Surrogate-model predictions

Calculations on Pu2C3-type Y$_{2}$C$_{3}$ (100)/tetragonal NdOBr (001) with surrogate r2SCAN+rVV10 (remark: this method failed a lab check: work of separation) yield a work of separation per unit area of 0.62 J/m^2.
With surrogate r2SCAN+rVV10, we obtain for CrB-type TaB (010)/tetragonal W$_{5}$Si$_{3}$ (101) a work of separation per unit area of 5.89 J/m^2.
With surrogate r2SCAN+rVV10, we obtain for hexagonal NbB$_{2}$ (10$\bar{1}$1)/cubic VH$_{2}$ (111) a work of separation per unit area of 2.54 J/m^2.
With surrogate r2SCAN+rVV10, we obtain for tetragonal Nb$_{3}$Si (100)/tetragonal CaMoO$_{4}$ (001) (remark: this method failed a lab check: work of separation) a work of separation per unit area of 1.78 J/m^2.
With surrogate r2SCAN+rVV10, we obtain for V(110) on IrO2(110) (rutile structure) (remark: this method has passed no lab check, and failed one on pairs that react) an interface separation energy of 5.59 J/m^2.
With surrogate r2SCAN+rVV10, we obtain for rock-salt KF (100)/orthorhombic ZnSiN$_{2}$ (010) a work of separation per unit area of 0.79 J/m^2.
With surrogate r2SCAN+rVV10, we obtain for hexagonal MoN (11$\bar{2}$0)/cubic MgAl$_{2}$O$_{4}$ (111) (remark: this method failed a lab check: work of separation) a work of separation per unit area of 2.78 J/m^2.
Calculations on γ′-Cu$_{3}$Al (100)/D03 Fe$_{3}$Si (110) with surrogate r2SCAN+rVV10 yield a work of separation per unit area of 3.3 J/m^2.
Calculations on hexagonal Zr (0001)/perovskite YScO$_{3}$ (001) with surrogate r2SCAN+rVV10 (remark: this method failed a lab check: work of separation) yield a work of separation per unit area of 2.33 J/m^2.
Calculations on Fd-3m HfW2(100) on P63mc MgTe(11-20) with surrogate r2SCAN+rVV10 (remark: this method failed a lab check: work of separation) yield a work of separation per unit area of 2.19 J/m^2.
Calculations on P6/mmm SrPd5(10-10) on C2/c ZnSiO3(100) with surrogate r2SCAN+rVV10 (remark: this method failed a lab check: work of separation) yield a work of separation per unit area of 2.04 J/m^2.
Calculations on cubic Mo$_{3}$Ga (111)/trigonal CaZn$_{2}$P$_{2}$ (0001) with surrogate r2SCAN+rVV10 (remark: this method failed a lab check: work of separation) yield a work of separation per unit area of 3.17 J/m^2.